Learned estimates of DFT results for materials that may not exist

Calculations on Ba10Ca5Al2Ga (space group P4/mmm) with ML-r2SCAN+rVV10 yield a bulk modulus B of 14.4 GPa. Calculations on a vacant S site (Vac<sub>S</sub>) in MgY<sub>2</sub>S<sub>4</sub> (space group P-3c1) (optimal growth conditions for forming the defect) with ML-r2SCAN with HSE06 band edges (remark: further charges may be stable) yield a formation energy with the Fermi level at midgap of 0.65 eV. With ML-DFT-HSE06, we obtain for Al at the Hf position (Al<sub>Hf</sub>) in BaHfB<sub>2</sub>O<sub>6</sub> (space group R-3c) (remark: further charges may be stable) an E(0/-1) - E<sub>VBM</sub> of 0.70 eV. Calculations on the In<sub>0.0625</sub>Al<sub>0.3125</sub>Ga<sub>0.625</sub>N/Ga<sub>0.3125</sub>Al<sub>0.6875</sub>N heterojunction (substrate: GaN(0001)) with ML-HSE06 + spin-orbit coupling (remark: this method failed a lab check) yield a VBO (first layer relative to the second layer) of 0.24 eV.